# Output of a DFT surrogate (not first-principles results)

[ML-HSE06 with spin-orbit coupling where it matters] rhombohedral Mg₇Ru₂O₉ (space group R3m): mean electron mass = 1.10 electron masses
[ML-r2SCAN] triclinic Li₂U₃O₈(SO₃)₂ (space group P1̄): mean electron mass = 26.1 electron masses
[ML-r2SCAN+rVV10] orthorhombic CsInPuS₃ (space group Cmcm): mean electron mass = 7.2 electron masses
[ML-r2SCAN] Sm2(SiN2)3 (space group C2/m): mean electron mass = 1.12 electron masses
[ML-r2SCAN] monoclinic YCuTeS (space group P2₁/c): mean electron mass = 0.49 electron masses
[ML-r2SCAN+U] monoclinic CuMn₂GaO₆ (space group C2/c): mean electron mass = 2.27 electron masses
[ML-r2SCAN] orthorhombic Cs₃Sr₂₃IO₃₁ (space group Amm2): mean electron mass = 1.32 electron masses
[ML-r2SCAN+U+rVV10] PbInCrCl6 (space group P312): mean electron mass = 4.2 electron masses
[ML-r2SCAN+rVV10] hexagonal C₆H₆N₉Na₃O₃ (space group P6̄2c): mean electron mass = 5.7 electron masses
[ML-r2SCAN+rVV10] cubic RbPaS₃ (space group Pm3̄m): mean electron mass = 4.1 electron masses
[ML-r2SCAN+rVV10] monoclinic C₁₆H₁₂TeN₂O₄ (space group Cc): mean electron mass = 6.8 electron masses
[ML-r2SCAN+rVV10] monoclinic Cs₁₅Au₅I₈Br₂ (space group C2/m): mean electron mass = 0.82 electron masses
[ML-HSE06] orthorhombic Na₃Li₉Mo₈Rh₆O₄₀ (space group Ima2): mean electron mass = 5.5 electron masses
[ML-r2SCAN+rVV10] monoclinic Tl₃AlO₃ (space group P2₁/m): mean electron mass = 0.35 electron masses
[ML-r2SCAN] tetragonal Li₂NpUN₄ (space group I4̄m2): mean electron mass = 6.1 electron masses
[ML-r2SCAN] trigonal SrMgCr₂O₈ (space group P3̄m1): mean electron mass = 5.0 electron masses
[ML-r2SCAN] monoclinic CsZn(SO₄)Cl (space group P2₁/c): mean electron mass = 0.54 electron masses
[ML-r2SCAN+rVV10] triclinic C₂₂H₃₀CuN₄O₁₄S₂ (space group P1̄): mean electron mass = 19.6 electron masses
[ML-HSE06 with spin-orbit coupling where it matters, over all directions] Zn2SnSiAs4 (space group I-4): mean electron mass = 0.108 electron masses
[ML-r2SCAN] tetragonal La₃TaGe₇N₁₄ (space group P4bm): mean electron mass = 1.64 electron masses
[ML-r2SCAN+rVV10] monoclinic SrAsSe₃ (space group P2₁/c): mean electron mass = 1.41 electron masses
[ML-r2SCAN] NaYIrO4 (space group Pnma): mean electron mass = 4.9 electron masses
[ML-r2SCAN] triclinic NiSO₃·5H₂O (space group P1): mean electron mass = 24.7 electron masses
[ML-r2SCAN] triclinic Mg₂S₂Br₃ (space group P1̄): mean electron mass = 3.8 electron masses